Surrogate-model predictions

When the first-neighbour pair formed by Na occupying one Hf site and an empty Hf lattice site in baddeleyite-type HfO2 is calculated with surrogate HSE06 (remark: shallow levels aren't counted), the 0/-1 level relative to the VBM is 0.98 eV.